Estimated by a model fitted to DFT

Calculations on I4/mmm Ba2ZrS4(001) on P21/c TaON(100) with ML-estimated r²SCAN+rVV10 yield a W_sep of 1.08 J/m2.
With ML-estimated r²SCAN+rVV10, we obtain for Ru (0001) deposited on Cu₂S (101) (remark: this method failed a lab check: work of separation) a W_sep of 2.42 J/m2.
Calculations on Pm-3n V3Si(100) on P42/mnm MgF2(100) with ML-estimated r²SCAN+rVV10 (remark: this method failed a lab check: work of separation) yield a W_sep of 0.98 J/m2.
Calculations on I4/m Hf5Te4(110) on P4/mbm Nb3Si2(111) with ML-estimated r²SCAN+rVV10 yield a W_sep of 2.28 J/m2.